Calculated results with some random noise added

We ran approximate HSE06 on Si in place of one Hf atom beside C in place of one O atom in monoclinic HfO2 and found that its transition level above valence band (+4/+3) is 2.43 eV.

We ran approximate HSE06 on the N-on-O substitution adjacent to the W_Hf substitutional defect in Hf0.5Zr0.5O2 in hafnia's polar orthorhombic form, with Hf and Zr in alternate (001) planes (remark: a level of N_O–W_Hf may be missing) and found that its complex binding energy with E_F at mid-gap is 1.19 eV.

When the C_O-Ga_i pair in monoclinic Ga2O3 is calculated with approximate HSE06 (remark: C_O–Ga_i(+6) may not be converged), the energy of the +6/+3 transition below the conduction band bottom is 2.68 eV.

We ran approximate HSE06 on C replacing a Si atom next to Si in place of one C atom in 4H-SiC and found that its reaction energy gain for C_Si(0) + Si_C(0) → C_Si–Si_C(0) is 2.56 eV.

When the C_N-Mg_B pair in BN in F-43m is calculated with approximate HSE06, the binding energy of the -2 complex is -1.86 eV.

We ran approximate HSE06 on the Si_Zr-F_i complex in monoclinic ZrO2 (remark: some electrons of Si_Zr–F_i(-3) may be the host's own; Si_Zr–F_i can rearrange into a lower defect; some electrons of Si_Zr(-2) may be the host's own; F_i can rearrange into a lower defect) and found that its pair binding energy at total charge -3 is 0.5 eV.

We ran approximate HSE06 on Ge on Si's site next to interstitial H in silicon and found that its binding energy of the pair in charge state -1 is 0.41 eV.

We ran approximate HSE06 on Ga on Al's site in sapphire (Al2O3) and found that its transition level above valence band (+1/0) is 0.13 eV.

We ran approximate HSE06 on a vacant O site immediately neighbouring F occupying one O site in α-quartz SiO2 and found that its energy lowering upon pairing, F_O(-1) + v_O(0) → F_O–v_O(-1) is 0.35 eV.

We ran approximate HSE06 on P on Si's site next to a vacancy of Si in zinc-blende SiGe in F-43m (an ordered alloy) (remark: P_Si–v_Si(-3) can rearrange into a lower defect; P_Si–v_Si can rearrange into a lower defect; P_Si(+1) can rearrange into a lower defect) and found that its energy gain upon P_Si(+1) + v_Si(-3) + e⁻ → P_Si–v_Si(-3) is 0.81 eV.

When P substituting for N immediately neighbouring Mg at a site normally held by Ga in wurtzite GaN is calculated with approximate HSE06 (remark: Mg_Ga–P_N can rearrange into a lower defect), the charge-conserving binding energy for Mg_Ga(-1) + P_N(0) → Mg_Ga–P_N(-1) is -0.65 eV.

When the first-neighbour pair formed by In substituting for Ga and the Ga monovacancy in zinc-blende GaAs is calculated with approximate HSE06 (remark: In_Ga–v_Ga can rearrange into a lower defect; v_Ga can rearrange into a lower defect), the binding energy for E_F pinned at mid-gap is 0.17 eV.

When the C_O-Sn_In pair in c-In2O3 is calculated with approximate HSE06, the charge transition level (+2/0) below the conduction band minimum is 0.16 eV.